Compound & Symmetry & Theory & Result \\
\hline
Zn₄ZrTiO₈ & C2/m & ML-r2SCAN with spin–orbit coupling & conduction spin splitting 0.0 meV \\
Cu₅InP & P4/mmm & ML-r2SCAN & daylight through a 10 nm film 33.7 % \\